# Machine-learning estimates for materials that may not exist

* CsRbTiSe₃ in C2/c: ML-r2SCAN+rVV10 hole mass 1.00 m_e